Surrogate-model predictions for known or invented materials.

Q: What does ML-r2SCAN+rVV10 give for an Ir(001) coating on BaF2(111) (remark: this method failed a lab check)?
A: The work of adhesion (at most twice the metal's surface energy) is 0.7 J/m².